Estimates, from a fitted model

# ML-estimated electron affinity EA [eV]; ML-estimated Young's modulus [GPa]
Cu1.9208K0.0392S, 3.60 63
Ca₃Al₃As₅, 2.93 85
Te₂H₈C₂N₄Cl₂O, 3.14 16.8
NaPH₂₁S₃N₇, 1.73 17.7
CaAg₂SnSe₄, 4.46 33.1
Mn0.06Zn2.94P2, 3.78 95
MoCl₆, 5.54 17.5
Al2In3AsP4, 3.99 95
ON₀.₈₅₁₄Cl₀.₀₀₈₆, 4.06 13.7
Sr₃Al₃N₅, 0.59 142
Ca0.7Ba0.3Se, 2.36 73
Ba₂Ca₃La₄Te₁₁, 3.36 51
In₃SnH₆CN, 3.52 36.8
GeH₅CN₂O₃ [Amm2], 2.63 29.4
RbCu, 1.93 11.1
Zn₀.₆Sn₁.₄N₂, 4.38 196
KAu, 2.02 24.8
Rb₂BaGeSe₄, 2.72 27.3
CdH3C4O2N3, 3.24 22.9
K2RbP, 1.14 20.2
K₂PdC₄I₂N₄ [P2₁/c], 2.75 17.4
CsSc₂HgNCl₆, 3.26 32.5
P₂S₀.₅Se₂.₅, 3.68 27.9
Cs₅Cd₃Cl₁₁, 2.37 23.7